Machine-learning estimates, not calculations

| crystal | space group | case | theory | migration barrier [eV] |
|---|---|---|---|---|
| SnO (tin(II) oxide) | #129 | diffusion of interstitial manganese, tetragonal, q=0 | ML-r2SCAN meta-GGA | 0.62 |
| BN (boron nitride) | #216 | vacancy-assisted diffusion of substitutional strontium on boron sites, zinc-blende, q=-4 | surrogate r2SCAN meta-GGA | 3.57 |